Estimated by a model fitted to DFT

zinc blende indium phosphide in F-43m, No. 216, Cd incorporated on the In sublattice paired with As incorporated on the In sublattice; ML-predicted hybrid DFT (HSE06); E_bind (isolated defects minus complex) for As_In^0 + Cd_In^1- ⇌ (As_In-Cd_In)^1-: 0.1 eV
zinc blende silicon carbide, Ga incorporated on the Si sublattice paired with antisite C on the Si sublattice; ML-estimated hybrid DFT (HSE06); E_bind (isolated defects minus complex) for C_Si^0 + Ga_Si^1- ⇌ (C_Si-Ga_Si)^1-: 0.01 eV
wurtzite gallium nitride, K interstitial paired with P incorporated on the Ga sublattice; surrogate hybrid DFT (HSE06); E_bind (isolated defects minus complex) for neutral pair from neutral constituents: 0.57 eV
2H-tungsten diselenide, Cl interstitial paired with Hf incorporated on the W sublattice; ML-estimated hybrid DFT (HSE06); E_bind (isolated defects minus complex) for Hf_W^2- + Cl_i^1+ ⇌ (Hf_W-Cl_i)^1-: 1.38 eV
diamond cubic silicon in Fd-3m, No. 227, Mn interstitial paired with As at a substitutional site; estimated hybrid DFT (HSE06); E_bind (isolated defects minus complex) for neutral pair from neutral constituents: 0.36 eV
BAs (boron arsenide) in F-43m, No. 216, migration of the Cd_B–V_B pair, zinc-blende, charge state -2; surrogate hybrid DFT (HSE06); migration barrier: 3.91 eV
ZnS in F-43m, Al migration by the interstitial mechanism, zinc-blende, charge +1; ML-DFT (r2SCAN); migration barrier: 1.04 eV
β-silicon nitride, N interstitial paired with B incorporated on the Si sublattice; ML-estimated hybrid DFT (HSE06) (remark: shallow levels aren't counted); (1-/2-) defect level above the top of the valence band: 3.42 eV
hafnon (hafnium silicate), Mg incorporated on the Hf sublattice paired with Be incorporated on the Si sublattice; surrogate hybrid DFT (HSE06); E_bind (isolated defects minus complex) for Be_Si^0 + Mg_Hf^1- ⇌ (Be_Si-Mg_Hf)^1-: 1.08 eV
c-boron nitride, O incorporated on the N sublattice paired with K incorporated on the B sublattice; ML-estimated hybrid DFT (HSE06) (remark: shallow levels aren't counted); (0/1-) defect level below the bottom of the conduction band: 3.96 eV
bixbyite In2O3 in Ia-3, B on In's site next to Ga on O's site; ML-estimated hybrid DFT (HSE06); E_bind (isolated defects minus complex) for Fermi level at the conduction band minimum: 1.4 eV
monoclinic HfO2 in P21/c, B on Hf's site next to interstitial Be; ML-hybrid DFT (HSE06) (remark: shallow levels aren't counted); (1+/1-) defect level above the top of the valence band: 4.34 eV
monoclinic zirconia, Ti incorporated on the Zr sublattice paired with Mn incorporated on the Zr sublattice; surrogate hybrid DFT (HSE06) (remark: shallow levels aren't counted); (2+/1+) defect level above the top of the valence band: 0.56 eV
AlN (aluminum nitride) in P6_3mc, No. 186, migration of the Hf_Al–V_Al pair, wurtzite, charge state -2; ML-predicted DFT (r2SCAN); migration barrier: 2.7 eV
rutile GeO2 in P42/mnm, Ag on Ge's site next to P on O's site; ML-predicted hybrid DFT (HSE06); E_bind (isolated defects minus complex) for Ag_Ge^1- + P_O^1+ ⇌ (Ag_Ge-P_O)^0: 3.64 eV
cubic gallium antimonide, Cl interstitial paired with Ge incorporated on the Ga sublattice; surrogate hybrid DFT (HSE06) (remark: shallow levels aren't counted); (2+/0) defect level above the top of the valence band: 0.11 eV